Surrogate-model predictions

cubic ZrO2(110)/tetragonal KrF2(112) interface by ML-predicted r2SCAN+rVV10 => work of separation 0.8 J/m²
P-3m1 PtSe2(0001) on Pnnm RuSb2(110) by ML-predicted r2SCAN+rVV10 (remark: this method failed a lab check: work of separation) => work of separation 0.4 J/m²
tetragonal MnPd(110)/cubic GaAs(111)B interface by ML-predicted r2SCAN+rVV10 (remark: this method failed a lab check: work of separation) => work of separation 2.1 J/m²
Y2Si2O7(110) with a TiAl(101) overlayer by ML-predicted r2SCAN+rVV10 (remark: this method failed a lab check: a work of adhesion's change between two substrates) => work of separation 1.2 J/m²
cubic Li3NbO4(100)/tetragonal InGaAs2(001) [zincblende (100)] interface by ML-predicted r2SCAN+rVV10 => work of separation 0.7 J/m²
TaN(10-10) (P-62m)/orthorhombic Li3PO4(100) interface by ML-predicted r2SCAN+rVV10 (remark: this method failed a lab check: work of separation) => work of separation 1.3 J/m²
C2/m TiO(001) on Pnma Sr2Ge(010) by ML-predicted r2SCAN+rVV10 (remark: this method failed a lab check: work of separation) => work of separation 1.5 J/m²
hexagonal ZrB2(10-11)/tetragonal Ca4As2O(001) interface by ML-predicted r2SCAN+rVV10 (remark: this method failed a lab check: work of separation) => work of separation 1.8 J/m²
Cmcm SrSn(111) on P4/nmm LaSF(001) by ML-predicted r2SCAN+rVV10 (remark: this method failed a lab check: work of separation) => work of separation 0.7 J/m²
cubic Mo3Ge(111)/hexagonal Hf2S(10-10) interface by ML-predicted r2SCAN+rVV10 => work of separation 3.1 J/m²
cubic TiPtSn(110)/cubic CeO2(110) interface by ML-predicted r2SCAN+rVV10 => work of separation 1.9 J/m²
I4/mmm WSi2(001) on P42/mnm MgSb2O6(001) by ML-predicted r2SCAN+rVV10 (remark: this method failed a lab check: work of separation) => work of separation 3.9 J/m²
P63/mmc Pt2B(0001) on Cmcm VB(010) by ML-predicted r2SCAN+rVV10 => work of separation 4.7 J/m²
cubic Cu(110)/cubic LuN(100) interface by ML-predicted r2SCAN+rVV10 (remark: this method failed a lab check: work of separation) => work of separation 1.7 J/m²
Sn-terminated Ti2SnC(0001) with a Pb(001) overlayer by ML-predicted r2SCAN+rVV10 (remark: this method has passed no lab check, and failed one on pairs that react) => work of separation 1.1 J/m²
corundum-structured Ga2O3(0001) with a Cu3Au(111) overlayer by ML-predicted r2SCAN+rVV10 (remark: this method failed a lab check: a work of adhesion's change between two substrates) => work of separation 1.4 J/m²